| compound | space group | functional | wavelength of the reflectance dip [nm] |
|---|---|---|---|
| Sc4FeCu10Pt5 | P4/mmm, tetragonal | ML-DFT (r2SCAN) | 577 |
| Sr4Mg3Ag3Ge2 | Fm-3m, cubic | ML-DFT (r2SCAN) | 519 |
| Hf2Ni2Cu3 | C2/m, monoclinic | ML-DFT (r2SCAN) | 497 |
| Mg7In6 | R-3m, rhombohedral | ML-DFT (r2SCAN) | 562 |
| Hf3Ni6Zn2 | P4/mmm, tetragonal | ML-DFT (r2SCAN) | 441 |
| Y4AuAsS2 | P-3m1, trigonal | ML-DFT (r2SCAN) | 535 |
| Th6NiSbP3S3 | Cmmm, orthorhombic | ML-r2SCAN+rVV10 | 591 |
| BaMgAu2Al2 | P-3m1 | ML-DFT (r2SCAN) | 503 |
| LaPdZn4 | Pmma, orthorhombic | ML-DFT (r2SCAN) | 574 |
| La2RuAg | P4/mmm, tetragonal | ML-DFT (r2SCAN) | 561 |
| In4Sn3Ge | P-43m, cubic | ML-r2SCAN+rVV10 | 529 |
| SrHf10Ga4Sb4 | I4/mcm, tetragonal | ML-DFT (r2SCAN) | 472 |
| MnTiS3 | Pnma, orthorhombic | ML-r2SCAN+rVV10 | 464 |
| Co2WGa | P4/mmm, tetragonal | ML-DFT (r2SCAN) | 463 |
| Sr2RuMoO6 | I4/m, tetragonal | ML-DFT (r2SCAN) | 448 |
| SrCoGa3 | Pm-3m | ML-DFT (r2SCAN) | 534 |
| BiAlSe2 | R-3m, rhombohedral | ML-r2SCAN+rVV10 | 649 |
| CaCu3Te3 | R-3, rhombohedral | ML-r2SCAN+rVV10 | 708 |
| Mg2IrCuAl4 | Amm2 | ML-DFT (r2SCAN) | 494 |
| Mn2Ni3Ge | P6_3/mmc, hexagonal | ML-DFT (r2SCAN) | 497 |
| Y7Zr5SnPtRh2 | I4, tetragonal | ML-DFT (r2SCAN) | 463 |
| PbScIr | R-3m, rhombohedral | ML-r2SCAN+rVV10 | 519 |
| La2Ni4RhSb3 | P-4m2 | ML-DFT (r2SCAN) | 440 |
| TbPdGe | P321, trigonal | ML-DFT (r2SCAN) | 499 |
| Ca2NiGe | R3m, rhombohedral | ML-r2SCAN+rVV10 | 504 |
| Mg5AuZn4 | P4/mmm | ML-DFT (r2SCAN) | 476 |
| Li4Y3TaAlNi | P-4m2, tetragonal | ML-DFT (r2SCAN) | 494 |
| ScCuHfIr | F-43m, cubic | ML-DFT (r2SCAN) | 453 |
| Al4BiTi2 | I4_1/amd, tetragonal | ML-r2SCAN+rVV10 | 473 |
| La3ZrAl8 | R3m | ML-DFT (r2SCAN) | 528 |
| La3Cu2In | P4/mmm, tetragonal | ML-DFT (r2SCAN) | 620 |
| Zr2AgSb3 | P-4m2, tetragonal | ML-DFT (r2SCAN) | 514 |